Properties predicted by machine learning for possibly hypothetical materials

Calculations on Hf4MnO24Ta3V3 (space group P21) with ML-hybrid DFT (HSE06) yield a predicted energy band gap of 2.7 eV.
With ML-DFT (r2SCAN), we obtain for the (001) surface of RbTlTe (space group Pnma) a surface energy γ of 0.2 J/m2.
Calculations on amorphous Fe-B-Co (16 at.% B and 16 at.% Co, balance Fe) with ML-DFT (r2SCAN) (remark: a learned potential made the glass) yield a dens. of 7.6 g/cc.
With ML-DFT (r2SCAN), we obtain for Ac6HK4O14Sb (space group P21) an electron band mass of 0.6 mₑ.
Calculations on hexagonal Pt2Ge (11-21) on cubic AgI (100) with ML-r²SCAN+rVV10 with HSE06 band edges (remark: this method failed a lab check) yield a φBn of 1.5 eV.
Calculations on the In5S13Y4(010) surface (space group Pbam) with ML-DFT (r2SCAN) yield a work function φ of 4.6 eV.
With ML-r²SCAN+rVV10, we obtain for the P2TiY(11-20) surface (space group R-3m) a work function φ of 3.8 eV.
With ML-r²SCAN+rVV10, we obtain for Au2Bi5Mn2Pd (space group Pmma) a bulk modulus B0 of 68 GPa.